Estimates, from a fitted model

Columns: ML-estimated mean atomic volume [Å³ per atom]; ML-estimated formation enthalpy [eV/atom]
SrMgCr6O14: 11.60 -2.38
C8H8Ni3Na2O16: 11.16 -1.09
Ag3AlC2Cl4O4: 19.12 -1.21
Fe2MoP0.05B3.95: 8.50 -0.39
Cr5P3: 12.15 -0.55
CsMg2B3O7: 12.41 -2.82
Br3CLiN2Sr2: 21.7 -1.52
Ba2CdSbO6: 14.57 -2.39
CoEu2: 31.1 -0.06
Ag4As2Sc: 18.33 -0.33
CaRh2Sn8: 23.1 -0.43
Ag0.85Rb0.15PdF6: 13.85 -1.37
CaCl6Eu5Ge3O9: 19.21 -2.72
BiNaSr: 33.2 -0.83
BF2I3Rb2: 32.7 -1.88
MnO4TlV: 15.41 -2.03
ClNaOV: 15.07 -2.10
ClO4Si4Ta: 17.15 -1.78
C6H10ON0.3I0.7Cl: 11.06 -0.18
CdCs4I6 [P4/mnc, No. 128]: 48.2 -1.54
LuCrClO5: 16.12 -2.24
Al11La3Nd2Ni2Zn3: 19.80 -0.52
Fe2H3O9Ta3: 10.20 -2.15
H32MgO44V10Zn2: 9.98 -1.62
ClSSb: 25.1 -0.62
Cl8PdPt2Tl2: 26.4 -0.81
As4Ba2Mn2OTi2 [I4/mmm, No. 139]: 21.2 -1.32
Cu5Si4Sr2: 17.16 -0.32
Gd8Si5Ni: 24.0 -0.77
Al5Gd3Ir6: 17.53 -0.91
AlCNaO5Rb2: 14.77 -2.35
ClK3OSe3W: 29.4 -1.45